Estimated by a model fitted to DFT

Formula; Method; Remark; Work of separation [J/m²]
R-3c InF3(11-20) on P63/mmc WSe2(0001); estimated r2SCAN+rVV10; -; 0.33
cubic sodium bromide (100) with a β-Li3Sb (100) overlayer; estimated r2SCAN+rVV10; -; 0.43
Sr(001) on V-ended V2AlC(0001) (211 MAX structure); estimated r2SCAN+rVV10; this method has passed no lab check, and failed one on pairs that react; 1.79
antifluorite diiridium phosphide (111) with a body-centered cubic sodium (110) overlayer; estimated r2SCAN+rVV10; -; 1.83
Sr(111) on Pt-ended PtCoO2(0001) (delafossite structure); estimated r2SCAN+rVV10; this method has passed no lab check, and failed one on pairs that react; 3.65
grossite calcium dialuminate (100) with a monoclinic Nb6C5 (11-1) overlayer; estimated r2SCAN+rVV10; this method failed a lab check: work of separation; 1.55
orthorhombic lead bromide (100) with an orthorhombic Nb5B6 (010) overlayer; estimated r2SCAN+rVV10; this method failed a lab check: work of separation; 1.61
Fm-3m Pt(100) on P-1 CaGe2O5(100); estimated r2SCAN+rVV10; this method failed a lab check: work of separation; 1.23
triclinic In4Sn3O12 (001) with a rhombohedral NaRhO2 (10-14) overlayer; estimated r2SCAN+rVV10; -; 1.73
Pm-3m TmIn3(110) on I4/mmm VNi3(001); estimated r2SCAN+rVV10; -; 3.05
cubic CoGa (110) with an orthorhombic vanadium monoboride (111) overlayer; estimated r2SCAN+rVV10; -; 3.78
orthorhombic silver copper sulfide (010) with a tetragonal zinc gallium selenide (001) overlayer; estimated r2SCAN+rVV10; -; 0.95
cubic silicon (110) with an orthorhombic scandium digermanide (010) overlayer; estimated r2SCAN+rVV10; this method failed a lab check: work of separation; 2.47
cubic copper(I) chloride (110) with a cubic ScPd3 (110) overlayer; estimated r2SCAN+rVV10; this method failed a lab check: work of separation; 1.91
Fm-3m LiI(100) on I4/mmm Sr4P2O(001); estimated r2SCAN+rVV10; -; 0.51
trigonal MgAl2C2 (0001) with a hexagonal LaGa2 (10-11) overlayer; estimated r2SCAN+rVV10; this method failed a lab check: work of separation; 1.46
W5Si3-type pentavanadium trisilicide (101) with a fluorite-type PtIn2 (111) overlayer; estimated r2SCAN+rVV10; -; 2.46
C2/m NbAs2(20-1) on Cmc21 Cs2Se3(110); estimated r2SCAN+rVV10; this method failed a lab check: work of separation; 0.62
aluminum (111) on top of lithium aluminate (100) (γ-LiAlO2 structure); estimated r2SCAN+rVV10; this method failed a lab check: a work of adhesion's change between two substrates; 0.41
B1 holmium monosulfide (100) with a tetragonal pentaniobium trisilicide (110) overlayer; estimated r2SCAN+rVV10; -; 2.17
cerium (111) on top of W-ended tungsten carbide (0001) (tungsten carbide structure); estimated r2SCAN+rVV10; this method has passed no lab check, and failed one on pairs that react; 3.58
half-Heusler TmNiSb (110) with a cubic Sc3InN (110) overlayer; estimated r2SCAN+rVV10; this method failed a lab check: work of separation; 2.48
tetragonal Ba2HfS4 (001) with a CsCl-type VTc (100) overlayer; estimated r2SCAN+rVV10; this method failed a lab check: work of separation; 1.68
WC-type zirconium monotelluride (10-10) with a cubic calcium (110) overlayer; estimated r2SCAN+rVV10; -; 1.3
orthorhombic rubidium tetrachlorozincate (001) with a tetragonal Cu2CdSiTe4 (103) overlayer; estimated r2SCAN+rVV10; -; 0.29
cubic silicon (100) with an orthorhombic copper diselenide (101) overlayer; estimated r2SCAN+rVV10; this method failed a lab check: work of separation; 1.62
P213 PdGa(100) on Fm-3m KF(100); estimated r2SCAN+rVV10; this method failed a lab check: work of separation; 0.39
cubic SrTl (110) with a hexagonal chromium aluminum carbide (10-10) overlayer; estimated r2SCAN+rVV10; -; 1.49
I4/m Nb5Se4(110) on I41/amd Sn(110); estimated r2SCAN+rVV10; -; 0.88
L12 NbRh3 (110) with a tantalum nitride (11-20) (P-62m) overlayer; estimated r2SCAN+rVV10; -; 3.24
hexagonal NbAu2 (11-20) with a B2 YbIn (100) overlayer; estimated r2SCAN+rVV10; -; 2.83
cubic scandium trialuminide (111) with a 1T-PtTe2 (0001) overlayer; estimated r2SCAN+rVV10; -; 1.03